Compound & Symmetry & Case & Theory & Result \\
\hline
tetragonal Cs₂CeBr₂I₄ & I4/mmm & - & ML-r2SCAN+rVV10 & predicted band gap 1.0 eV \\
triclinic strontium magnesium cadmium selenide (SrMg₈Cd₃Se₁₂) & P1 & (011)-oriented surface & ML-r2SCAN meta-GGA & surface energy σ 0.5 J/m2 \\